Ba5MoW5O20 [R3m, rhombohedral] by ML-r2SCAN+rVV10 => estimated energy band gap 0.00 eV
HfTiO4 [Cmmm, orthorhombic] by ML-r2SCANh => optical dielectric constant 5.15
BaRaZnF8 [C2/m, monoclinic] by ML-r2SCAN => optical dielectric constant 3.60
Nb4N5 in contact with Ge(111) by ML-r2SCAN => interfacial energy per unit area (γ_int) 1.58 J/m^2